These calculated values have been blurred a little, so none is exact

m-HfO2, Y occupying one Hf site immediately neighbouring Mg occupying one Hf site
functional: approximate HSE06
binding energy evaluated at the conduction band's bottom: -0.23 eV